These calculated values have been blurred a little, so none is exact

We ran approximate HSE06 on Sr occupying one Hf site and Si occupying one Hf site side by side in HfO2 (Pca21) (remark: the host may rearrange around Si_Hf–Sr_Hf(0)) and found that its 0/-2 thermodynamic level (from VBM) is 1.54 eV.
When Ti substituting for Mo beside O substituting for S in bulk 2H-MoS2 is calculated with approximate HSE06, the location of ε(-1/-2) above the valence band edge is 0.79 eV.
We ran approximate HSE06 on a single Si atom replacing N paired with Hf occupying one Si site at nearest-neighbour distance in β-Si3N4 (remark: some electrons of Hf_Si–Si_N(-3) may be the host's own) and found that its -2/-3 ionization level above the VBM is 4.96 eV.
When the nearest-neighbour configuration of the Al vacancy and the Si_Al substitutional defect in theta-Al2O3 is calculated with approximate HSE06 (remark: the host may rearrange around Si_Al–v_Al(+2); the host may rearrange around Si_Al–v_Al(+1)), the transition level for +2/+1 relative to the VBM is 0.12 eV.
We ran approximate HSE06 on the nearest-neighbour pair of a single Zn atom replacing Ga and Zr at a site normally held by Ga in β-Ga2O3 and found that its energy of the +1/0 transition above the valence band top is 0.17 eV.
When a complex of one C atom in place of a host O atom and the As_Si substitutional defect at nearest-neighbour separation in α-quartz SiO2 is calculated with approximate HSE06 (remark: As_Si–C_O(-3) has rearranged away from the named sites; the host may rearrange around As_Si–C_O(-3); As_Si–C_O(-3) may not be converged; As_Si–C_O can rearrange into a lower defect), the -1/-3 thermodynamic level (from VBM) is 6.47 eV.
When a complex of a magnesium atom occupying an indium site and an extra, interstitial fluorine atom in bixbyite In2O3 is calculated with approximate HSE06 (remark: Mg_In–F_i(0) can rearrange into a lower defect; Mg_In–F_i can rearrange into a lower defect), the 0/-1 level, VBM-referenced is 0.16 eV.
When Ge at a site normally held by La with the Ge_La substitutional defect as its nearest neighbour in hexagonal La2O3 (P-3m1) is calculated with approximate HSE06, the position of the +2/0 level above the VBM is 2.96 eV.